Crystal	Space group	Theory	Remark	Predicted band gap Eg [eV]
Sr2Mn2O5	Pbam	ML-HSE06 hybrid DFT	-	3.00
Dy4MgS7	Cm	ML-HSE06 hybrid DFT	4f levels left out	1.62
Zr3Co4As4	Pm	ML-HSE06 hybrid DFT	-	0.00
MnYFe2S6	R3	ML-HSE06 hybrid DFT	-	0.19
Cd3Be2O5	Pca21	ML-HSE06 hybrid DFT	-	2.00
NbNiO2F2	Pm	ML-HSE06 hybrid DFT	-	1.78
NbNi2B2	P4/nmm	ML-HSE06 hybrid DFT	-	0.00
ZnRhAu3	P4/mmm	ML-HSE06 hybrid DFT	-	0.00
Na3In4BiI8Cl6	P4mm	ML-HSE06 hybrid DFT	-	1.81
Gd15YMn16O48	R3	ML-HSE06 hybrid DFT	-	1.28
Al2TeO6	Pnnm	ML-G0W0 with spin-orbit coupling	-	6.02
Ba3Mo2As4	P-1	ML-HSE06 with spin-orbit coupling	-	0.08
GaGeAsSe	P3m1	ML-HSE06 hybrid DFT	-	1.10
Na4BaBi2	R-3m	ML-HSE06 hybrid DFT	-	0.71
Mg2ZnTe3	Fdd2	an ML model of an optimally tuned hybrid with spin-orbit coupling	-	3.33
HgW3O9	P63cm	ML-HSE06 hybrid DFT	-	0.71